amorphous Y80Ta13Sb7 oxide; ML-r2SCAN (remark: a learned potential made the glass); formation energy -3.34 eV/atom
La₀.₄₈Si₀.₃₁Y₀.₂₁O₁.₆₅₅ glass; ML-r2SCAN (remark: a learned potential made the glass); formation energy -3.47 eV/atom
S₀.₈Ge₀.₂ glass; ML-r2SCAN+D3 (remark: a learned potential made the glass); formation energy -0.13 eV/atom
Si₀.₄₇Sr₀.₃₇Al₀.₁₆O₁.₅₅ glass; ML-r2SCAN (remark: a learned potential made the glass); formation energy -3.15 eV/atom
La₀.₄₈Al₀.₄₂Si₀.₁O₁.₅₅ glass; ML-r2SCAN (remark: a learned potential made the glass); formation energy -3.41 eV/atom
Si₀.₉Sc₀.₁OxNy glass (N/(N+O) = 0.32); ML-r2SCAN (remark: a learned potential made the glass); formation energy -2.29 eV/atom
Si₀.₆₁Y₀.₃₂Ta₀.₀₇OxNy glass (N/(N+O) = 0.14); ML-r2SCAN (remark: a learned potential made the glass); formation energy -2.91 eV/atom
As₇Ga₈Ge₁₅Se₄₄Te₂₆ glass; ML-r2SCAN+D3 (remark: a learned potential made the glass); formation energy -0.14 eV/atom